Machine-learning estimates, not calculations

| Formula | Space group | System | Method | Migration barrier [eV] |
|---|---|---|---|---|
| β-Ga2O3 | - | vacancy-mediated Br diffusion on the O sublattice, q=+1 | ML-predicted r2SCAN meta-GGA | 3.58 |
| SiC | P63mc | H migration by the vacancy mechanism, 4H, on Si's site, paired with a vacancy of Si, charge -1 | ML-r2SCAN meta-GGA | 4.4 |